Machine-learning estimates, not calculations

Formula	Theory	Work of separation [J/m²]
Cs₂SnCl₆(110)/LaSb₅O₁₂(101̄4)	surrogate r2SCAN+rVV10	0.33